F6NaNiRh (space group P4_2nm, no. 102) by ML-r²SCAN+U => magnetic energy difference ΔE = E_other − EFM (lowest-energy other order) -1 meV per magnetic atom
GeNaO5Pa (space group C2/c, no. 15) by ML-r²SCAN shifted to the HSE06 gap => zero-frequency electronic birefringence Δn(0) 0.05